ML estimates for materials that may not exist (not calculations).

- Cs5Rb19Te12 in P-1, Rb vacancy: ML-HSE06 hybrid DFT (remark: further charges may be stable) acceptor ionization energy (0/-1) 0.68 eV
- K$_{2}$MgO$_{6}$Pt$_{2}$ in C2/m, point defect Li$_{\mathrm{Mg}}$: ML-DD-RSH-CAM (remark: further charges may be stable) acceptor ionization energy (0/-1) 1.38 eV
- AgCaS$_{3}$Sc in P2$_{1}$/m, point defect Ag$_{\mathrm{Ca}}$: ML-DD-RSH-CAM (remark: further charges may be stable) acceptor ionization energy (0/-1) 0.07 eV
- Cu$_{3}$NbS$_{4}$ in P-43m, point defect O$_{\mathrm{S}}$: ML-HSE06 hybrid DFT (remark: further charges may be stable) acceptor ionization energy (0/-1) 2.73 eV
- CuPt$_{2}$S$_{4}$ in P2/m, point defect Cl$_{\mathrm{S}}$: ML-r2SCAN with HSE06 band edges (remark: further charges may be stable) acceptor ionization energy (0/-1) 0.92 eV
- HfMg$_{2}$O$_{4}$ in C2/m, point defect Ti$_{\mathrm{Hf}}$: ML-DD-RSH-CAM (remark: further charges may be stable) acceptor ionization energy (0/-1) 5.40 eV
- Ca3Al2N4 in C2/c, C on Al's site: ML-HSE06 hybrid DFT (remark: further charges may be stable) acceptor ionization energy (0/-1) 2.90 eV
- AlBaFO$_{4}$Sr$_{2}$ in I4/mcm, point defect Be$_{\mathrm{Al}}$: ML-DD-RSH-CAM (remark: further charges may be stable) acceptor ionization energy (0/-1) 2.36 eV
- Ac$_{4}$K$_{6}$O$_{42}$Pt$_{3}$Te$_{9}$ in P-1, point defect W$_{\mathrm{Te}}$: ML-HSE06 hybrid DFT (remark: further charges may be stable) acceptor ionization energy (0/-1) 3.03 eV
- AsS$_{3}$Sc in Pnma, point defect Se$_{\mathrm{As}}$: ML-r2SCAN+rVV10 with HSE06 band edges (remark: further charges may be stable) acceptor ionization energy (0/-1) 0.94 eV
- K4Ra3H10 in Cmce, H vacancy: ML-r2SCAN with HSE06 band edges (remark: further charges may be stable) acceptor ionization energy (0/-1) 3.69 eV
- Mg8B5N10Br in Imma, B on N's site: ML-HSE06 hybrid DFT (remark: further charges may be stable) acceptor ionization energy (0/-1) 3.02 eV
- Cd$_{2}$P$_{4}$SiSn in I-4, point defect Tm$_{\mathrm{Cd}}$: ML-r2SCAN with HSE06 band edges (remark: further charges may be stable; 4f levels left out) acceptor ionization energy (0/-1) 1.93 eV
- Ba$_{4}$BeGe$_{2}$N$_{6}$ in Fddd, point defect V$_{\mathrm{Be}}$: ML-r2SCAN with HSE06 band edges (remark: further charges may be stable) acceptor ionization energy (0/-1) 1.04 eV
- CuErPbSe$_{3}$ in Pnma, point defect V$_{\mathrm{Er}}$: ML-DD-RSH-CAM (remark: further charges may be stable; 4f levels left out) acceptor ionization energy (0/-1) 0.11 eV
- S$_{2}$Sn in P-3m1, point defect Nb$_{\mathrm{Sn}}$: ML-HSE06 hybrid DFT (remark: further charges may be stable) acceptor ionization energy (0/-1) 2.13 eV
- Ce$_{4}$InLiN$_{6}$ in P-3, point defect Pd$_{\mathrm{In}}$: ML-r2SCAN with HSE06 band edges (remark: further charges may be stable) acceptor ionization energy (0/-1) 0.73 eV
- AgGaS$_{2}$ in I-42d, point defect Ga$_{\mathrm{i}}$: ML-HSE06 hybrid DFT (remark: further charges may be stable) acceptor ionization energy (0/-1) 2.22 eV
- Ga$_{2}$N$_{4}$SiZn in I-42m, point defect V$_{\mathrm{Si}}$: ML-r2SCAN with HSE06 band edges (remark: further charges may be stable) acceptor ionization energy (0/-1) 2.36 eV
- CuSnSeS in I212121, Cu vacancy: ML-HSE06 hybrid DFT (remark: further charges may be stable) acceptor ionization energy (0/-1) 0.04 eV
- emplectite (BiCuS$_{2}$), point defect Pb$_{\mathrm{Bi}}$: ML-r2SCAN+rVV10 with HSE06 band edges (remark: further charges may be stable) acceptor ionization energy (0/-1) 0.02 eV
- GaLi$_{3}$S$_{3}$ in Pnma, point defect Si$_{\mathrm{Ga}}$: ML-DD-RSH-CAM (remark: further charges may be stable) acceptor ionization energy (0/-1) 4.13 eV
- GeBPO5 in P21/c, C on O's site: ML-HSE06 hybrid DFT (remark: further charges may be stable) acceptor ionization energy (0/-1) 1.94 eV
- Nb$_{3}$O$_{8}$Rb in Cmcm, point defect V$_{\mathrm{Nb}}$: ML-HSE06 hybrid DFT (remark: further charges may be stable) acceptor ionization energy (0/-1) 1.68 eV